Properties predicted by machine learning:

When a (10-2)-oriented surface of LaYBe2Ag2As6 (No. 1) is calculated with an ML model of the study of adsorption in HSE06 (starting from r2SCAN+rVV10's structures), the adsorption energy of CO by HSE06 is -0.7 eV. When Ba4CdS5 (No. 15) is calculated with ML-r2SCAN and r2SCAN+rVV10, the electronic permittivity is 4.8. We ran ML-r²SCAN on a dilute Sc impurity in Pt (platinum) and found that its heat of solution from its element is -4.4 eV. When Ac2ReO5 (No. 87) is calculated with ML-r²SCAN, the mean electron mass is 4 m_e.